Machine-learning estimates, not calculations

| Formula | Functional | Work of separation [J/m²] |
|---|---|---|
| PtSn<sub>2</sub> (110) (Fm-3m) grown on PdCu<sub>3</sub> (100) (Pm-3m) | ML-r²SCAN+rVV10 | 2.52 |